A fitted model's guesses for real and hypothetical materials:

When a (100)-oriented surface of chromium(III) sulfide (Cr2S3) (space group #62) is calculated with ML-r2SCAN+rVV10, the IP is 5.83 eV. When the (112) surface of BaMgAuTaO6 (space group P4/nmm) is calculated with ML-r2SCAN meta-GGA, the IP is 6.16 eV. We ran ML-r2SCAN+rVV10 on a CsSeTe3(010) slab (space group #2) and found that its IP is 4.21 eV. When an AlAs4CsSi3(203) slab (space group #62) is calculated with ML-r2SCAN meta-GGA, the IP is 4.08 eV. We ran ML-r2SCAN+rVV10 on an Er2KP4Se12Tl(010) slab (space group #8) (remark: 4f levels left out) and found that its IP is 5.65 eV. When a (010)-oriented surface of nickel pyrophosphate (Ni2P2O7) (space group #14) is calculated with ML-r2SCAN+U, the IP is 7.55 eV. We ran ML-r2SCAN meta-GGA on an InLiNaSb(101) slab (space group #129) and found that its IP is 3.23 eV. We ran ML-r2SCAN meta-GGA on a Ba4Hf3O10(001) slab (space group #139) and found that its IP is 3.90 eV. We ran ML-r2SCAN+rVV10 on a (110)-oriented surface of germanium disulfide (GeS2) (space group #72) and found that its IP is 6.59 eV. When a (12-32)-oriented surface of potassium metaarsenate (KAsO3) (space group #148) is calculated with ML-r2SCAN meta-GGA, the IP is 5.74 eV. When an AsAuO4(100) slab (space group #82) is calculated with ML-r2SCAN meta-GGA, the IP is 8.25 eV. We ran ML-r2SCAN+D4 on an AgCaCl4Cu(100) slab (space group #14) and found that its IP is 5.54 eV. When the (102) surface of K8MgNp9Mn2Ag4O36 (space group P-1) is calculated with ML-r2SCAN meta-GGA, the IP is 4.29 eV. When a MgNPS2(110) slab (space group #36) is calculated with ML-r2SCAN+D4, the IP is 6.40 eV. When a RbS4SbSi(101) slab (space group #11) is calculated with ML-r2SCAN+rVV10, the IP is 5.31 eV. We ran ML-r2SCAN meta-GGA on a Ca4Cd3Hf8O24Sr(010) slab (space group #6) and found that its IP is 5.84 eV.